Estimates for ideal, clean interfaces

formula & functional & remark & work of separation [J/m²] \\
\hline
Fm-3m Pd(110) on R-3m NaInSe2(10-14) & estimated r²SCAN+rVV10 & this method failed a lab check: work of separation & 1.74 \\
cubic HfW2(111) with a L12 NbIr3(100) overlayer & estimated r²SCAN+rVV10 & - & 6.55 \\